Within ML-r²SCAN, WMn8Ru3 [P3m1, No. 156] is found to have a plasma frequency of 1.45 eV. La4AgGa3 [Pmm2, No. 25] was studied in ML-r²SCAN, where its plasma frequency equals 2.23 eV. YbSeO4 [Cmcm, No. 63] was studied in ML-r²SCAN, where its plasma frequency equals 0.82 eV. Within ML-r²SCAN, Ti2V6InSi3Mo3As2 [C2, No. 5] is found to have a plasma frequency of 2.18 eV. Within ML-r²SCAN, Ti2Al2GaPtRh6 [Cmmm, No. 65] is found to have a plasma frequency of 2.96 eV. V2Ru5SiB2 [P4/mbm, No. 127] was studied in ML-r²SCAN, where its plasma frequency equals 2.62 eV. ThNbGe2 [Pnma] was studied in ML-r2SCAN+rVV10, from the Fermi surface, where its mean plasma frequency equals 2.41 eV. Within ML-r²SCAN, Pa4Co2Se3S3 [R-3m] is found to have a plasma frequency of 1.25 eV.